Crystal & Space group & System & Functional & Remark & Result \\
\hline
TlBa2FNb2O9 & P-3m1 & - & ML-r²SCAN & - & formation enthalpy -2.59 eV/atom \\
amorphous Ge32Sb11Se57 & - & - & ML-r2SCAN+D3 & a learned potential made the glass & predicted band gap excluding tail states 1.55 eV \\
Nb2CS2 (10-13) & P-3m1 & - & ML-r2SCAN+rVV10 & - & WF 5.53 eV \\
Li6Si2GeTe3O18 & I-4m2 & - & ML-r²SCAN & - & formation enthalpy -1.93 eV/atom \\
GaAs0.5625P0.4375/Al0.25Ga0.75As0.75P0.25 on InP(001) & - & - & ML-HSE06 + spin-orbit coupling & this method failed a lab check & conduction band offset (second layer relative to the first layer) 0.11 eV \\
sodium tantalate (010) (orthorhombic perovskite structure)–CuAu (101) interface & - & - & ML-r2SCAN+rVV10 with HSE06 band edges & - & n-type Schottky barrier 0.88 eV \\
Ca3Bi2(PO4)4 (100) & C2/c & from the bulk band edges & ML-r²SCAN & - & ionization potential 6.61 eV \\
crystalline Hf3V gate electrode on a-ZrO2, interfacial oxygen 7 nm⁻² & - & - & ML-r²SCAN & a learned potential made the glass; this method failed a lab check & effective gate work function φm,eff 3.51 eV \\
non-crystalline Ti17.3Ge11.5Y7.2O55N9 & - & - & ML-r²SCAN & a learned potential made the glass & formation energy -2.58 eV/atom \\
non-crystalline Mg26.6Si11.8Ti3.8O57.8 & - & - & ML-r²SCAN & a learned potential made the glass & formation energy -2.95 eV/atom \\
LaDyO2Cl2 & P4/nmm & - & ML-r2SCAN+rVV10 & without LO-TO splitting & maximum zone-center phonon frequency (no LO-TO splitting) 546 1/cm \\
Gd(OH)Se & P21/m & - & ML-r²SCAN & - & electron effective mass 3.8 m₀ \\